Learned estimates of DFT results for known or invented materials (not calculations):

When ScSbAuZn (space group F-43m, no. 216) is calculated with ML-DFT-r2SCAN, the elastic constant C<sub>12</sub> is 91 GPa.

When Cu<sub>6</sub>TiGeSe<sub>8</sub> (space group F-43m, no. 216) is calculated with ML-DFT-r2SCAN, the elastic constant C<sub>12</sub> is 59 GPa.

We ran ML-DFT-r2SCAN on Hf4TiC5 (space group R-3m) and found that its elastic constant C<sub>12</sub> is 121 GPa.

We ran ML-r2SCAN+rVV10 on C10Tl9Mo2N3O8 (space group P-1) and found that its elastic constant C<sub>12</sub> is 16 GPa.

We ran ML-r2SCAN+U on Ba<sub>3</sub>Tb<sub>3</sub>Mn<sub>6</sub>Cr<sub>5</sub>O<sub>24</sub> (space group Pm, no. 6) and found that its elastic constant C<sub>12</sub> is 109 GPa.

When Sr2Te2S5 (space group P-1) is calculated with ML-r2SCAN+rVV10, the elastic constant C<sub>12</sub> is 22 GPa.

When BaPt<sub>2</sub>Pb<sub>2</sub> intermetallic (space group P2<sub>1</sub>/m, no. 11) is calculated with ML-DFT-r2SCAN, the elastic constant C<sub>12</sub> is 58 GPa.

When Ga<sub>3</sub>TiO<sub>6</sub> (gallium titanium oxide) (space group R-3m, no. 166) is calculated with ML-DFT-r2SCAN, the elastic constant C<sub>12</sub> is 153 GPa.